Output of a DFT surrogate for materials that may not exist:

ML-r2SCAN gives Zr₂RuSb₂ (F-43m) an e⁻ polaron binding energy of 10 meV.
ML-r2SCAN gives NaTa(PO4)2 (R-3) an e⁻ polaron binding energy of 360 meV.